# Properties predicted by machine learning (not calculations)

When Sb/AlN (10-10) is calculated with ML-r²SCAN, the interface energy E_int is 2.05 J/m².
We ran ML-r²SCAN+rVV10 on 1L-SnS contacted by Mo (110) and found that its ideal work of separation (unrelaxed) is 3.93 J/m².